# ML estimates for known or invented materials

formula  space group  case  functional  result
orthorhombic Ba₂BeSb₂  Ibam, orthorhombic  -  ML-DFT (r2SCAN)  average lattice thermal conductivity κL at 300 K without isotope scattering (Boltzmann transport equation, r2SCAN) 2.10 W m-1 K-1
rhombohedral AsInTeZn  R3m, rhombohedral  -  ML-DFT (r2SCAN)  average lattice thermal conductivity κL at 300 K without isotope scattering (Boltzmann transport equation, r2SCAN) 12.4 W m-1 K-1
Sr6HfSe8  Fm-3m  at 300 K  ML-DFT (r2SCAN)  phonon thermal conductivity of the isotopically pure crystal 3.21 W m-1 K-1
GaAl3Sb4  I-42m  temperature: 300  ML-DFT (r2SCAN)  average lattice thermal conductivity κL at 300 K without isotope scattering (Boltzmann transport equation, r2SCAN) 43 W m-1 K-1
triclinic O₂₈S₇SiTe₃  P1, triclinic  at T = 300 K  ML-DFT (r2SCAN)  phonon thermal conductivity of the isotopically pure crystal 0.98 W m-1 K-1
rhombohedral LuO₃Sb  R-3c, rhombohedral  temperature: 300  ML-DFT (r2SCAN)  average lattice thermal conductivity κL at 300 K without isotope scattering (Boltzmann transport equation, r2SCAN) 4.8 W m-1 K-1
hexagonal MoSe₄V  P-6m2, hexagonal  at T = 300 K  ML-r²SCAN+rVV10  phonon thermal conductivity of the isotopically pure crystal 34 W m-1 K-1
rhombohedral CaCl₆Ge  R-3, rhombohedral  at T = 300 K  ML-DFT (r2SCAN)  phonon thermal conductivity of the isotopically pure crystal 1.21 W m-1 K-1
orthorhombic CdGaInSe₄  Ama2, orthorhombic  -  ML-DFT (r2SCAN)  average lattice thermal conductivity κL at 300 K without isotope scattering (Boltzmann transport equation, r2SCAN) 3.19 W m-1 K-1
trigonal BaCa₂Se₃  P-3m1, trigonal  -  ML-r²SCAN+rVV10  average lattice thermal conductivity κL at 300 K without isotope scattering (Boltzmann transport equation, r2SCAN) 5.3 W m-1 K-1
orthorhombic CaF₇GaSr  Pnma, orthorhombic  at T = 300 K  ML-r²SCAN+U  phonon thermal conductivity of the isotopically pure crystal 1.46 W m-1 K-1
orthorhombic Ba₂BeO₅Sr₂  Immm, orthorhombic  at T = 300 K  ML-DFT (r2SCAN)  phonon thermal conductivity of the isotopically pure crystal 2.60 W m-1 K-1
tetragonal hydrogen sulfide  I4₁/acd, tetragonal  temperature: 300  ML-DFT (r2SCAN)  average lattice thermal conductivity κL at 300 K without isotope scattering (Boltzmann transport equation, r2SCAN) 2.34 W m-1 K-1
rhombohedral AlO₅SbTi  R3, rhombohedral  at T = 300 K  ML-DFT (r2SCAN)  phonon thermal conductivity of the isotopically pure crystal 6.0 W m-1 K-1
monoclinic Ag₂AuCsTe₂  C2/m, monoclinic  at T = 300 K  ML-r²SCAN+rVV10  phonon thermal conductivity of the isotopically pure crystal 0.36 W m-1 K-1
monoclinic As₆CsNaSi₅Sn  P2₁/m, monoclinic  at T = 300 K  ML-r²SCAN+rVV10  phonon thermal conductivity of the isotopically pure crystal 1.33 W m-1 K-1
monoclinic Ag₂S₃SeSiZn  Cm, monoclinic  -  ML-DFT (r2SCAN)  average lattice thermal conductivity κL at 300 K without isotope scattering (Boltzmann transport equation, r2SCAN) 0.90 W m-1 K-1
rhombohedral AlGeMgNdTe₂  R-3m, rhombohedral  -  ML-DFT (r2SCAN)  average lattice thermal conductivity κL at 300 K without isotope scattering (Boltzmann transport equation, r2SCAN) 4.5 W m-1 K-1
rhombohedral Lu₂SSe₂  R-3m, rhombohedral  temperature: 300  ML-r²SCAN+rVV10  average lattice thermal conductivity κL at 300 K without isotope scattering (Boltzmann transport equation, r2SCAN) 6.2 W m-1 K-1
rhombohedral Ca₂Cu₄La₂O₉Pt  R3m, rhombohedral  temperature: 300  ML-DFT (r2SCAN)  average lattice thermal conductivity κL at 300 K without isotope scattering (Boltzmann transport equation, r2SCAN) 3.8 W m-1 K-1
TlScSe2  R-3m  at 300 K  ML-r²SCAN+rVV10  phonon thermal conductivity of the isotopically pure crystal 1.73 W m-1 K-1
orthorhombic AlCa₂MnS₅  P2₁2₁2, orthorhombic  -  ML-r²SCAN+rVV10  average lattice thermal conductivity κL at 300 K without isotope scattering (Boltzmann transport equation, r2SCAN) 1.37 W m-1 K-1
MgZnGa2Ag2Te6  C2/c  at 300 K  ML-r²SCAN+rVV10  phonon thermal conductivity of the isotopically pure crystal 1.14 W m-1 K-1
RbTlGeSeS2  C2/m  -  ML-DFT (r2SCAN)  average lattice thermal conductivity κL at 300 K without isotope scattering (Boltzmann transport equation, r2SCAN) 0.40 W m-1 K-1